Values estimated by a neural network (not first-principles results)

When In replacing Mg in MgCdSe2 (#156) is calculated with ML-DFT-HSE06 (remark: further charges may be stable), the (+1/0) CTL above the VBM is 2.31 eV.
When S replacing F in Ba3HfF10 (#63) is calculated with ML-DFT-HSE06 (remark: further charges may be stable), the acceptor ionization energy (0/-1) is 4.49 eV.
When amorphous 74.2GeO2·12.4Ga2O3·13.5TeO2 is calculated with ML-r2SCAN+rVV10 (remark: a learned potential made the glass), the elastic modulus (E) is 51.5 GPa.
We ran ML-HSE06 with spin–orbit coupling on the AlAsP (6.25% P)/gallium arsenide heterojunction on a (001) AlAs substrate (remark: this method failed a lab check) and found that its valence band offset E_v(AlAs0.9375P0.0625) − E_v(GaAs) is -0.62 eV.
When Zr4TiZn5 (P4/mmm) is calculated with ML-DFT-r2SCAN, the E_f is -0.29 eV atom⁻¹.
We ran ML-r2SCAN with HSE06's shift on amorphous In44Te31Se25 (remark: a learned potential made the glass; this method failed a lab check) and found that its predicted Tauc gap is 0.92 eV.
We ran ML-DFT-r2SCAN on Mo4CrSiC2 (P-6m2) and found that its E_f is -0.10 eV atom⁻¹.
We ran ML-DFT-HSE06 on AlCrS3 (#36) and found that its ε_inf is 6.25.
When lead zirconate titanate 50/50 (#99) is calculated with ML-r2SCAN+rVV10, the electron effective mass m* is 1.09 mₑ.
We ran ML-DFT-r2SCAN on Ca3ZnPdO6 (#167) and found that its predicted band gap is 2.53 eV.
We ran ML-r2SCAN+rVV10 on Hf3Mg4 (I-43d) and found that its plasma frequency is 2.65 eV.
We ran ML-DFT-r2SCAN on a (01-18)-oriented TaTi2C2 surface (#166) and found that its vacuum work function is 3.61 eV.